| compound | symmetry | theory | refractive index at 589 nm (along c) |
|---|---|---|---|
| CaAl(BO3)F2 | P-62c | ML-r²SCAN shifted to the HSE06 gap | 1.55 |
| hexagonal ScNb$_3$Se$_6$ | P6$_3$/mcm | ML-r²SCAN shifted to the HSE06 gap | 3.84 |
| orthorhombic KCeAgSe$_3$ | Cmcm | ML-r²SCAN+rVV10 shifted to the HSE06 gap | 3.51 |
| Bi3CeCs3S8 | R-3m | ML-r²SCAN+rVV10 shifted to the HSE06 gap | 2.50 |
| orthorhombic PaSnV$_2$O$_8$ | Cmm2 | ML-r²SCAN+U shifted to the HSE06 gap | 2.46 |
| rhombohedral Sc$_2$FeVO$_6$ | R3 | ML-r²SCAN+U shifted to the HSE06 gap | 2.30 |
| Na4Y3Mg3IrS11 | I222 | ML-r²SCAN+rVV10 shifted to the HSE06 gap | 2.36 |
| tetragonal NbAlO$_4$ | I4$_1$/a | ML-r²SCAN+U shifted to the HSE06 gap | 2.19 |
| trigonal ordered Rb$_{1.5}$K$_{0.5}$SeO$_3$ | P-3m1 | ML-r²SCAN shifted to the HSE06 gap+SOC | 1.61 |
| trigonal ordered KAl$_{0.25}$Ga$_{0.75}$SbH | P3m1 | ML-r²SCAN+rVV10 shifted to the HSE06 gap | 2.65 |
| GaBr2 | R3c | ML-r²SCAN+rVV10 shifted to the HSE06 gap | 2.04 |
| orthorhombic potassium iron trifluoride | Cmcm | ML-r²SCAN+U shifted to the HSE06 gap | 1.50 |